Values estimated by a neural network (not simulated directly):

ML-vdW-DF-cx run on Re2O2N [P63/mmc] finished: cell volume per atom = 10.5 Å^3/atom
ML-r2SCAN+rVV10 run on Mn₂GeSe₄ [I4̄] finished: predicted minimum direct band gap = 1.38 eV